Estimated by a model fitted to DFT

Within ML-predicted r2SCAN+rVV10, I4/m Ti5Se4(110) on top of P-3m1 discandium carbide (0001) is found to have a work of interfacial separation of 1.8 J/m^2.
O-terminated delafossite-structured PtCoO2(0001) covered by aluminum(001) was studied in ML-predicted r2SCAN+rVV10 (remark: this method has passed no lab check, and failed one on pairs that react), where its work of separation (WoS) equals 4.35 J/m^2.
Within ML-predicted r2SCAN+rVV10, Cmc21 barium magnesium fluoride (010) on top of Pbcn calcium metaborate (001) is found to have a work of interfacial separation of 0.52 J/m^2.
Cmc21 Ge2ON2(110) on F-43m BeTe(110) was studied in ML-predicted r2SCAN+rVV10, where its work of interfacial separation equals 0.71 J/m^2.
Within ML-predicted r2SCAN+rVV10, Cmcm tantalum monoboride (010) on top of P42/mmc platinum(II) sulfide (101) (remark: this method failed a lab check: work of separation) is found to have a work of interfacial separation of 4.06 J/m^2.
Within ML-predicted r2SCAN+rVV10, Pnma TaVO5(100) on top of Fm-3m calcium sulfide (100) is found to have a work of interfacial separation of 0.29 J/m^2.
Within ML-predicted r2SCAN+rVV10, Mg-terminated aluminium diboride-structured magnesium diboride (0001) covered by gold(001) (remark: this method has passed no lab check, and failed one on pairs that react) is found to have a work of separation (WoS) of 3.12 J/m^2.
Cmcm scandium monogermanide (010) on top of P42/nmc zirconia(100) was studied in ML-predicted r2SCAN+rVV10 (remark: this method failed a lab check: work of separation), where its work of interfacial separation equals 1.96 J/m^2.
P6/mmm niobium diboride (10-11) on top of P-6m2 tungsten carbide (10-10) was studied in ML-predicted r2SCAN+rVV10, where its work of interfacial separation equals 3.63 J/m^2.
Ga(010) on ZrN(110) (rock salt structure) was studied in ML-predicted r2SCAN+rVV10 (remark: this method has passed no lab check, and failed one on pairs that react), where its work of separation (WoS) equals 2.43 J/m^2.
I4/mmm lanthanum oxytelluride (102) on top of P-3m1 CaZn2As2(10-11) was studied in ML-predicted r2SCAN+rVV10, where its work of interfacial separation equals 0.6 J/m^2.
rock salt-structured potassium chloride (001) covered by AgMg(110) was studied in ML-predicted r2SCAN+rVV10 (remark: this method failed a lab check: a work of adhesion's change between two substrates), where its work of separation (WoS) equals 0.34 J/m^2.
Fd-3m ScNi2(100) on top of Pm-3n tungsten(100) was studied in ML-predicted r2SCAN+rVV10, where its work of interfacial separation equals 5.71 J/m^2.
Within ML-predicted r2SCAN+rVV10, I-42m Ag2BaGeS4(110) on top of Cmcm CsCuO(110) is found to have a work of interfacial separation of 0.53 J/m^2.
P-62m palladium silicide (10-10) on top of P63/mmc erbium(10-11) was studied in ML-predicted r2SCAN+rVV10, where its work of interfacial separation equals 3.76 J/m^2.
Pnma distrontium germanide (010) on top of Pnma yttrium chromite (110) was studied in ML-predicted r2SCAN+rVV10, where its work of interfacial separation equals 1.98 J/m^2.